Machine-learning estimates, not calculations

Formula, Theory, Remark, Work of separation [J/m²]
Pm-3m RuAl(110) on Pm-3m Ti3InN(110), ML-r2SCAN+rVV10, -, 4.7
hexagonal Ti2GaC(0001)/cubic TiW(111) [bcc (111)], ML-r2SCAN+rVV10, -, 4.4
orthorhombic NiSi(111)/tetragonal CuInTe2(001), ML-r2SCAN+rVV10, this method failed a lab check: work of separation, 1.7
TiO2(101) [P42/mnm]/trigonal CaMg2Sb2(10-11), ML-r2SCAN+rVV10, -, 0.9